These calculated values have been blurred a little, so none is exact.

Approximate r2SCAN+rVV10 with HSE06 band edges conduction band offset Ec(MoO3) − Ec(MoSi2N4) for a MoO3/MoSi2N4 heterobilayer (remark: unreliable, as it has next to no gap): -2.23 eV.
The conduction band offset Ec(GaSe) − Ec(MoSe2) that approximate r2SCAN+rVV10 with HSE06 band edges assigns to a GaSe/MoSe2 heterobilayer is 0.09 eV.
The conduction band offset Ec(LaOBr) − Ec(WTeS) that approximate r2SCAN+rVV10 with HSE06 band edges assigns to a LaOBr/WTeS heterobilayer is about 2.06 eV.
In the approximate r2SCAN+rVV10 with HSE06 band edges description of a WSeS/HfSSe heterobilayer, the conduction band offset Ec(WSeS) − Ec(HfSSe) is 0.74 eV.
If approximate r2SCAN+rVV10 with HSE06 band edges is used for MoSTe on WSeS, the resulting conduction band offset Ec(MoSTe) − Ec(WSeS) is about 0.78 eV.
Approximate r2SCAN+rVV10 with HSE06 band edges | ZrNI on In2Se3-oct (remark: unreliable, as it has next to no gap) | conduction band offset Ec(ZrNI) − Ec(In2Se3-oct) | about 0.61 eV
Question: For a HfSe3/SnS2 heterobilayer, what is the conduction band offset Ec(HfSe3) − Ec(SnS2) in approximate r2SCAN+rVV10 with HSE06 band edges? Answer: 0.16 eV.
